Estimated by a model fitted to DFT

tetragonal Ta₅Si₃(211) deposited on orthorhombic CaAg(010); ML-estimated r2SCAN+rVV10; work of separation: 2 J m-2
trigonal Nd₂O₃(0001) deposited on rhombohedral RbErS₂(0001); ML-estimated r2SCAN+rVV10; work of separation: 0.2 J m-2
cubic YH₂(111) deposited on trigonal Sc₂C(0001); ML-estimated r2SCAN+rVV10; work of separation: 1.6 J m-2
P213 CoSi(110) on Pm-3m SrMg(110); ML-estimated r2SCAN+rVV10; work of separation: 2.3 J m-2
Pm-3m TbHg(110) on C2/m Ni3Sn4(001); ML-estimated r2SCAN+rVV10; work of separation: 2.1 J m-2
tetragonal Pd₄S(100) deposited on rhombohedral RbTbSe₂(10-14); ML-estimated r2SCAN+rVV10 (remark: this method failed a lab check: work of separation); work of separation: 1.3 J m-2
orthorhombic CrB₄(101) deposited on cubic RbF(100); ML-estimated r2SCAN+rVV10 (remark: this method failed a lab check: work of separation); work of separation: 0.4 J m-2
hexagonal Zr₃Al₃C₅(0001) deposited on cubic BaF₂(111); ML-estimated r2SCAN+rVV10 (remark: this method failed a lab check: work of separation); work of separation: 1.1 J m-2